A machine-learned model estimated all of the following values to approximate the stated functional; they are not calculations or measurements. Some random noise has been added.

Density functional theory with ML-predicted HSE06 puts the incremental interstitial binding energy for a monovacancy with two Zn substituted in its first shell in diamond cubic elemental silicon (Fd-3m) with Au at an interstitial site attached (remark: all defects neutral) at 4.48 eV.
Within the ML-predicted r2SCAN approximation, the segregation energy (negative when the best interface site is more stable than a site inside the semiconductor) for the Si_Ge substitutional defect located at the Ge(111)/Os boundary (remark: an idealized interface) takes the value about -0.2 eV.
What does ML-predicted HSE06 give for the binding energy for neutral pair from neutral constituents (> 0 is attractive) of a defect pair of Sb-site As and Ag in an interstitial position in zinc blende gallium antimonide? 0.09 eV.
Our ML-predicted HSE06 estimate of the binding energy (positive if they attract) (between neutral defects) for a nearest-neighbor Cr<sub>Si</sub>–H<sub>O</sub> pair in zircon (ZrSiO<sub>4</sub>) is 0.6 eV.
ML-predicted HSE06 puts the E_b (neutral pair from neutral constituents, positive = bound) for Nb in an interstitial position complexed with B in an interstitial position (Nb(i)–B(i)) in B4 ZnO at 1.8 eV.
The ML-predicted r2SCAN+rVV10 prediction for the relaxed interfacial work of separation of In(101) bonded to TaN-terminated Ta₂N(112̄1) with N at a coverage of 1.27 ML in between (remark: this method has passed no lab check, and failed one on pairs that react) is 0.81 J/m2.
In the ML-predicted r2SCAN description of Ag at an interstitial site at the interface between Pt (fcc) and Si(001) (remark: an idealized interface), the interface segregation energy (referenced to the dopant inside the semiconductor, negative if the best interface site attracts it) is -2.7 eV.
The ML-predicted r2SCAN data give the energy of segregation (dopant at the optimal interface site minus dopant in the semiconductor) for the C_Ge substitutional defect placed at the Ni₃Ge-on-Ge(110) interface (remark: an idealized interface) as -1.2 eV.
Note on a pair made of Fe at the Si position and vanadium at the Ge position in zinc-blende GeSi (ordered alloy): binding energy of the complex (positive means attraction) for neutral pair from neutral constituents with ML-predicted HSE06 is 2.85 eV.
If you need the bulk-to-interface segregation energy for substitutional Ge on the Si site at the junction of YGa₆ (relaxed from COD 1523759) and Si(111) (remark: an idealized interface), ML-predicted r2SCAN gives 0.2 eV.
[ML-predicted HSE06] The binding energy (positive if they attract) (between neutral defects) for a defect pair of a cadmium substitutional and a zinc substitutional in α-germanium is about 0.82 eV.
Property: work of adhesion (energy per area to part the interface into relaxed surfaces, leaving the impurity where the energy is lower); system: the Sn(100)-on-C49-type TiSi₂(010) interface carrying B at a coverage of 0.25 ML (remark: this method has passed no lab check, and failed one on pairs that react); ML-predicted r2SCAN+rVV10 value: about 1.56 J/m2.
The ML-predicted HSE06 data give the interstitial binding energy (relative to the existing neutral cluster and a distant neutral interstitial, positive if bound) for the Cu interstitial trapped by the vacancy-centred SbV cluster in diamond-cubic Ge (Fd-3m) as 3.0 eV.
Estimated binding energy of the complex (positive if bound) for neutral defects for the Sn_Si-Nb_Si complex in silicon (ML-predicted HSE06): 1.1 eV.
For reference, the ML-predicted HSE06 E_b (neutral pair from neutral constituents, positive = bound) for the silver–zirconium complex (Ag_{i}–Zr_{i}) in zinc-blende GaP (F-43m, #216) is about 0.93 eV.
For the segregation energy (energy change on moving the dopant from inside the semiconductor to its most stable interface site) for the F interstitial located at the Si(001)/Zr₂Ag (relaxed from COD 1509570) boundary (remark: an idealized interface), the ML-predicted r2SCAN value is about -2.4 eV.
